Estimated by a model fitted to DFT

compound & theory & remark & work of separation [J/m²] \\
\hline
Pt6Si5 (001)/SrO (100) stack & ML-predicted r2SCAN+rVV10 & this method failed a lab check: work of separation & 1.49 \\
P4/mmm NbIr(101) on I4/mcm Ta2Ni(211) & ML-predicted r2SCAN+rVV10 & - & 5.16 \\
PrH2 (111)/TiB2 (0001) stack & ML-predicted r2SCAN+rVV10 & - & 3.09 \\
PbS (100)/RbYS2 (0001) stack & ML-predicted r2SCAN+rVV10 & - & 0.18 \\